Formula, Symmetry, Functional, Vibrational free energy (200 K) [meV/atom]
rhombohedral Na8SnO6, #148, ML-r2SCAN, 39
tetragonal Ti2ZnGaP2, #140, ML-r2SCAN+rVV10, 26
tetragonal ZnGa2Te4, #121, ML-r2SCAN+rVV10, -10
orthorhombic Al2SnS4, #65, ML-r2SCAN, 24
HfSc3Mn2Bi3Te13, C2/m, ML-r2SCAN+rVV10, -20
rhombohedral InB4Sb5, #160, ML-r2SCAN+rVV10, 38
Ba4MnLa3O12, Im-3m, ML-r2SCAN+U, 24
rhombohedral Ca2Si7O16, #148, ML-r2SCAN, 92